compound  symmetry  case  method  EA [eV]
orthorhombic Ra3TaAs3O  Pnma, #62  (001) surface plane, from the bulk band edges  ML-r2SCAN+rVV10  1.94
trigonal BiB2O4F  P3_2, #145  (0001) surface plane, from the bulk band edges  ML-HSE06  1.37